Estimated by a model fitted to DFT

estimated HSE06 gives S occupying one N site as a nearest neighbour of an interstitial Cl atom in alpha-GaN (remark: shallow levels aren't counted) a transition level above valence band (+2/+1) of 1.82 eV.

estimated HSE06 predicts that a single Fe atom replacing W directly beside the Fe_W substitutional defect in 2H-WSe2 (remark: shallow levels aren't counted) has a (0/-2) level measured from the valence band maximum of 1.1 eV.

estimated HSE06 gives O substituting for F paired with an interstitial Cu atom at nearest-neighbour distance in cubic CaF2 (remark: shallow levels aren't counted) a transition level for +3/+2 relative to the VBM of 0.97 eV.

ML-predicted HSE06 predicts that Cd substituting for Hf directly beside one Cd atom in place of a host Si atom in hafnon, HfSiO4 (remark: shallow levels aren't counted) has a location of ε(-1/-2) above the valence band edge of 1.4 eV.

ML-estimated HSE06 predicts that the nearest-neighbour pair of a single Zn vacancy and B substituting for Zn in wurtzite ZnO (space group P63mc) (remark: shallow levels aren't counted) has a location of ε(0/-1) above the valence band edge of 0.8 eV.

ML-estimated HSE06 predicts that Be on Si's site next to La on Zr's site in ZrSiO4 (space group I41/amd) (remark: shallow levels aren't counted) has a -2/-3 level relative to the VBM of 2.23 eV.

ML-predicted HSE06 predicts that Pd replacing a Si atom beside Hf on the Si site in diamond cubic Si (remark: shallow levels aren't counted) has a transition level above valence band (+1/0) of 0.33 eV.

surrogate HSE06 gives the nearest-neighbour pair of the Be-on-Si substitution and B substituting for Si in β-Si3N4 (remark: shallow levels aren't counted) a +1/0 thermodynamic level (from VBM) of 0.16 eV.

surrogate HSE06 gives a Cl atom at an interstitial site paired with a Cu_i interstitial in wurtzite BeO (space group P63mc) (remark: shallow levels aren't counted) a transition level above valence band (0/-2) of 7.95 eV.

ML-predicted HSE06 predicts that a single Y atom replacing Mg and an interstitial Cu atom on neighbouring sites in rock-salt MgO (remark: shallow levels aren't counted) has a (+2/0) level measured from the valence band maximum of 5.15 eV.

surrogate HSE06 predicts that a nearest-neighbor pair of interstitial Fe and a Ge atom occupying a C site in C (space group Fd-3m) (remark: shallow levels aren't counted) has a thermodynamic charge transition level (0/-1) from the valence band of 4.38 eV.

ML-estimated HSE06 gives the Cd_C-O_Si complex in 4H-SiC (remark: shallow levels aren't counted) a transition level above valence band (+2/+1) of 0.38 eV.